Estimates, from a fitted model

# ML-estimated lattice constant c [nm]; ML-estimated thermal conductivity k [W/(m K)]; ML-estimated enthalpy of formation ΔH_f [eV per atom]; ML-estimated rigidity modulus [GPa]; ML-estimated mean atomic volume [Å³]
SmAgCdN2 (P-3m1) = 0.84 3.06 -0.53 53 15.7
CeB₂W₂C (I4/mmm, no. 139) = 0.72 17.4 -0.50 127 12.9
Nb₀.₀₅Sb₀.₉₅O₂ (R3m, no. 160) = 1.23 3.90 -1.61 51 13.5
KNaSeO₄ (P31c, no. 159) = 0.96 1.52 -1.61 17.0 15.7
Cs₂.₇Rb₀.₃As (P6₃/mmc, no. 194) = 1.18 0.397 -0.48 5.5 44
Rh2Ag (P4/nmm) = 0.79 55 0.16 75 14.8
Sr₂PtSO₆ (P6₃/mmc, no. 194) = 0.95 1.90 -2.20 32.7 13.7
Nb₄CoS₈ (P6₃/mmc, no. 194) = 1.19 3.60 -1.19 56 17.4